# Properties predicted by machine learning for known or invented materials

When orthorhombic ZrCrMn (space group Imma, orthorhombic) is calculated with ML-r2SCAN, the B0 is 82 GPa.
When orthorhombic Ti2Al2Zn (space group Cmmm, orthorhombic) is calculated with ML-r2SCAN, the B0 is 114 GPa.
When Na2ZrNbO6 (space group P21/c) is calculated with ML-r2SCAN, the B0 is 130 GPa.
We ran ML-r2SCAN+U on rhombohedral KCr(CO3)2 (space group R-3, rhombohedral) and found that its B0 is 63 GPa.
We ran ML-r2SCAN on cubic TaGe7 (space group Im-3m, cubic) and found that its B0 is 87 GPa.
When triclinic C7H12Li2O11S (space group P-1, triclinic) is calculated with ML-r2SCAN+rVV10, the B0 is 26.3 GPa.
We ran ML-r2SCAN on Pb2SnO6 (space group Cm) and found that its B0 is 113 GPa.
We ran ML-r2SCAN on tetragonal TaNb4Ir5 (space group P4/mmm, tetragonal) and found that its B0 is 282 GPa.
When cubic Ra3PuI3 (space group Pm-3m, cubic) is calculated with ML-r2SCAN+rVV10, the B0 is 21.2 GPa.
When hexagonal Ta36SnSi17Ag18 (space group P-6m2, hexagonal) is calculated with ML-PBEsol, the B0 is 179 GPa.
When hexagonal Tc2Os2C (space group P63/mmc, hexagonal) is calculated with ML-r2SCAN, the B0 is 367 GPa.
We ran ML-r2SCAN on orthorhombic VMo2Si6 (space group C222, orthorhombic) and found that its B0 is 211 GPa.